# Properties predicted by machine learning for possibly hypothetical materials (not calculations)

ML-r2SCAN+rVV10 run on Na(110) on ZrC(110) (rock salt structure) (remark: this method failed a lab check) finished: work of separation (WoS) = 1.54 J m-2